Within ML-r2SCAN meta-GGA, Dy on α-Ga2O3(0001) is found to have an interface energy of -7.02 J m-2.
Within ML-HSE06 + SOC, the junction between In0.375Ga0.625As0.375Sb0.625 and InSb0.3125P0.6875 (substrate: InAs(001)) (remark: this method failed a lab check) is found to have a valence-band edge of the first layer above that of the second layer of 0.32 eV.
Within ML-r2SCAN+rVV10, BaAgAuSb2 (P4/nmm) is found to have a plasma frequency of 4.04 eV.
F-43m BeS(110) covered by P21/c HfO2(10-1) was studied in ML-r2SCAN+rVV10 with HSE06 band edges, where its valence-band edge of the film above that of the substrate equals -1.78 eV.
Within ML-r2SCAN+U, GdTiSbO6 (P312) is found to have a shear modulus of 71 GPa.
Within ML-r2SCAN meta-GGA, Cd2Ge2AsP3 (C2) is found to have a Tr(κL)/3 of the isotopically pure material at 300 K (BTE, r2SCAN functional) of 10.9 W/(m K).
Ca6SnO8 (P21/c) was studied in ML-r2SCAN meta-GGA, where its hole effective mass mp* equals 3.9 m_e.
Within ML-r2SCAN+rVV10 with HSE06 band edges, F-43m CdSe(110) covered by Fm-3m HfO2(110) is found to have a valence-band edge of the film above that of the substrate of -1.75 eV.
Within ML-HSE06 hybrid DFT, interstitial Mg in MgZnTe2 (P-4m2) (remark: further charges may be stable) is found to have a trap level Et − Ev (0/+) of 2.28 eV.
LuSiBO5 (C2) was studied in ML-r2SCAN meta-GGA, where its ε_elec from r2SCAN equals 3.19.
Within ML-HSE06 + SOC, Hg0.3125Mg0.6875Se/In0.6875Al0.3125As0.875P0.125 on InAs(001) (remark: this method failed a lab check) is found to have a conduction-band edge of the second layer above that of the first layer of -0.07 eV.
WSi2 on CdSe(000-1) was studied in ML-r2SCAN meta-GGA, where its interface energy equals 1.92 J m-2.